Estimates from a network trained on simulations for possibly hypothetical materials:

ML-r2SCAN with spin–orbit coupling run on CsGeIF2 [P21/m, No. 11] finished: conduction spin splitting = 0.0 meV
ML-r2SCAN+rVV10 shifted to the HSE06 gap run on O4H5BrAs2S [Pca21, No. 29] finished: efficiency of an ideal solar cell 0.5 μm thick by direct absorption = 0.0 %
ML-r2SCAN meta-GGA run on intermetallic Hf3Ni4Ga4 [F-43m, No. 216] finished: sunlight absorbed by an opaque piece = 46.8 %
ML-HSE06 hybrid DFT run on La2Ca2O7 (lanthanum calcium oxide) [Cm, No. 8] finished: electronic polarisability = 18.0 Å³ per formula unit
ML-r2SCAN meta-GGA run on MgNiP (magnesium nickel phosphide) [Pnma, No. 62], (100) facet finished: tensile surface stress averaged over directions = 0.35 N/m
ML-r2SCAN meta-GGA run on intermetallic Al2Co8NiPt [F-43m, No. 216] finished: bulk over shear modulus = 2.67
ML-r2SCAN meta-GGA run on Y2AuS (yttrium gold sulfide) [Cmcm, No. 63] finished: lowest plasmon = 13.2 eV
ML-r2SCAN+U run on Bi2Ge3O9 [P-4, No. 81] finished: transverse sound speed = 2.40 km/s
ML-r2SCAN meta-GGA run on BaGaF5 (barium gallium fluoride) [Pnma, No. 62] finished: Debye temperature = 307 K
ML-r2SCAN meta-GGA run on intermetallic Sc4Zr4In3 [Immm, No. 71] finished: formation energy with spin-orbit coupling = -0.29 eV/atom
ML-r2SCAN meta-GGA run on intermetallic Ti2V2In [I4/mmm, No. 139] finished: least unscreened plasma energy over polarisations = 1.50 eV
ML-r2SCAN+rVV10 run on Cs2SiTe3 [P42/m, No. 84], 300 K finished: median lifetime (heat carriers) = 6.1 ps
ML-r2SCAN meta-GGA run on Mg4V6ON12 [I-42d, No. 122] finished: strongest infrared line = 660 cm-1
ML-r2SCAN+rVV10 run on Al6S7 [P21/m], at 300 K finished: frequency below which heat is carried (90%) = 229 cm-1
ML-r2SCAN meta-GGA run on LaThNiGeAu11 [I4/mmm] finished: cohesive energy = 4.13 eV/atom
ML-r2SCAN meta-GGA run on AgCrGeS4 [Imma] finished: hole density of states mass = 2.17 m_e